Approximate values from a learned model for known or invented materials (not simulated directly)

ML-r2SCAN run on gallium iridium selenide (Ga2Ir3Se4) (space group P21/c), Se/Ir site exchange, charge: 0 finished: energy to exchange two nearby atoms = 3.55 eV